Estimated by a model fitted to DFT

Formula, Method, Remark, Work of separation [J m⁻²]
Sr-terminated SrMoO₃ (001) (cubic perovskite type)–Co (0001) interface, surrogate r2SCAN+rVV10, "this method has passed no lab check, and failed one on pairs that react", 1.45
SrTiO₃ (110) (Pm-3m) deposited on SrTa₂O₆ (100) (Pnma), surrogate r2SCAN+rVV10, -, 2.55
ScAuSn (110) (F-43m) deposited on ZrCoBi (110) (F-43m), surrogate r2SCAN+rVV10, -, 3.4
P6/mmm YB2(10-11) on I4/m Nb4N5(001), surrogate r2SCAN+rVV10, -, 2.48
NdPt₂ (110) (Fd-3m) deposited on Pt₃Si (10-1) (C2/m), surrogate r2SCAN+rVV10, -, 3.75
TiAl (101) (P4/mmm) deposited on CaMoO₄ (101) (I4₁/a), surrogate r2SCAN+rVV10, this method failed a lab check: work of separation, 1.8
HfO₂ (001) (P4₂/nmc) deposited on CaGa₂As₂ (10-14) (R-3m), surrogate r2SCAN+rVV10, -, 0.59
TiSi (210) (Pnma) deposited on BaMg₂Bi₂ (10-11) (P-3m1), surrogate r2SCAN+rVV10, this method failed a lab check: work of separation, 0.95